Calculated results with some random noise added

Within approximate r2SCAN, Fe on interstitial sites with charge +1 in wurtzite GaN (unpaired electrons: 3) is found to have a diffusion barrier (within the (0 0 1) plane) of 0.67 eV. Within approximate r2SCAN, interstitial Au carrying total charge +1 in InGaZnO4 (P2/m) (ordered crystalline) (remark: r2SCAN's barrier changed by +0.31 eV from the smaller supercell to the larger, so it may not be converged in the cell's size) is found to have a migration barrier (along [0 1 0]) of 1.21 eV. Within approximate r2SCAN, the interstitial Ni atom, q = 0 in Al2O3 (θ-phase) is found to have a rate-limiting migration barrier (along [0 1 0]) of 0.5 eV. Ru in interstitial configuration carrying total charge +1 in garnet Y3Al5O12 (unpaired electrons: 1) was studied in approximate r2SCAN, where its migration energy (along [1 1 1]) equals 0.85 eV.